Surrogate-model predictions

orthorhombic CuTe(001) on D8m W5Si3(110)
functional: ML-predicted r²SCAN+rVV10
work of interfacial separation: 1.52 J m⁻²